Machine-learning estimates, not calculations

estimated r²SCAN+rVV10 predicts that Fe₂B(211)/cubic C(100) (remark: this method failed a lab check: work of separation) has a work of separation of 4.76 J/m². estimated r²SCAN+rVV10 predicts that Mg(0001) on SrMoO4(001) (scheelite structure) (remark: this method failed a lab check: a work of adhesion's change between two substrates) has a work of separation of 0.54 J/m². estimated r²SCAN+rVV10 predicts that P63/mmc NbSe2(0001) on Fm-3m Ag(100) has a work of separation of 1.29 J/m². estimated r²SCAN+rVV10 predicts that a Ca(001) coating on β-gallia-structured Ga₂O₃(010) (remark: this method failed a lab check: a work of adhesion's change between two substrates) has a work of separation of 3.06 J/m². estimated r²SCAN+rVV10 predicts that C2/m NbSb2(10-1) on Fm-3m Rb2PtCl6(110) (remark: this method failed a lab check: work of separation) has a work of separation of 0.45 J/m². estimated r²SCAN+rVV10 predicts that YCu₅(101̄0)/CoAl(100) has a work of separation of 4.13 J/m². estimated r²SCAN+rVV10 gives Fm-3m ScS(100) on I-42m Cu2ZnGeS4(110) (remark: this method failed a lab check: work of separation) a work of separation of 0.63 J/m². estimated r²SCAN+rVV10 gives P63/mmc InGaO3(0001) on Fddd BaAu2P4(011) a work of separation of 1.27 J/m².